Output of a DFT surrogate (not first-principles results):

At the ML-r²SCAN level, ZrScP(101̄0) surface (P6̄2m, hexagonal) shows an E_surf of 1.67 J/m².
According to ML-r²SCAN, Ru₂CrNb₃(061) surface (Cmmm, orthorhombic) has an E_surf of 2.67 J/m².
According to ML-r²SCAN+U, the (011) surface of MgV2O6 (P-1) has an E_surf of 0.57 J/m².
According to ML-r²SCAN, Zr₃Zn₂O₈(100) surface (C2/m, monoclinic) has an E_surf of 0.51 J/m².
According to ML-r²SCAN, BeHg₂Te₃(110) surface (Cc, monoclinic) has an E_surf of 0.21 J/m².
According to ML-r²SCAN, the (112) surface of TcMn7 (Immm) has an E_surf of 1.87 J/m².
At the ML-r²SCAN+rVV10 level, RuLa₃Te₂(112) surface (I4/mmm, tetragonal) shows an E_surf of 0.68 J/m².
At the ML-r²SCAN level, IrAuS₂(112̄3) surface (R3̄m, rhombohedral) shows an E_surf of 0.96 J/m².